Surrogate-model predictions (not simulated directly)

## trigonal ZrSe2(0001) on a rhombohedral GaBO3(10-14) substrate
ML-r2SCAN+rVV10 with HSE06 band edges results
valence band offset ΔE_v (positive if lower in GaBO3): 3.28 eV

## Ca4DyCu2AsS5 (space group C2)
ML-r2SCAN and r2SCAN+rVV10 results
static dielectric constant κ: 15.1